As vacancy migration in BiAsPb4O8 in Cmc21 (ion charge: 1, path: the easiest) was studied in ML-HSE06 on a learned potential's paths, where its Em equals 1.76 eV.
Within ML-r2SCAN on a learned potential's paths, S vacancy migration in beryllium sulphide (BeS) in Pnnm (ion charge: -2, path: the easiest) is found to have an Em of 2.05 eV.
Fe vacancy migration in FeSnAs in P21 (ion charge: 3, path: the easiest) was studied in ML-r2SCAN+rVV10 on a learned potential's paths, where its Em equals 1.56 eV.
Zn vacancy migration in Zn2HgSiS4 in Pc (ion charge: 1, path: the easiest) was studied in ML-HSE06 on a learned potential's paths, where its Em equals 0.98 eV.
Tm vacancy migration in NaTmTe2 in R-3m (ion charge: 1, path: the easiest) was studied in ML-r2SCAN on a learned potential's paths, where its Em equals 1.69 eV.
Within ML-r2SCAN on a learned potential's paths, O vacancy migration in palladium dioxide (PdO2) in P42/mnm (path: the easiest) is found to have an Em of 1.65 eV.
Within ML-r2SCAN+rVV10 on a learned potential's paths, P vacancy migration in La4SbPTe2 in P2/m (path: the easiest) is found to have an Em of 2.55 eV.
In migration by the vacancy mechanism in InAg3 in P-3 (path: the easiest) was studied in ML-r2SCAN on a learned potential's paths, where its Em equals 0.63 eV.